Crystal; Space group; System; Theory; Remark; Result
PbBi4S7; P-3m1; -; ML-r2SCAN+rVV10; without LO-TO splitting; maximum zone-center phonon frequency (no LO-TO splitting) 270 cm^-1
(011̄)-oriented Tb₂Ge₂O₇ surface; P1̄, #2; from the bulk band edges; ML-HSE06; 4f levels left out; ionisation energy 8.23 eV